Machine-learning estimates, not calculations

orthorhombic TaNi3(001) on top of orthorhombic NiSi(011) by ML-predicted r²SCAN+rVV10 => work of separation 3.8 J/m²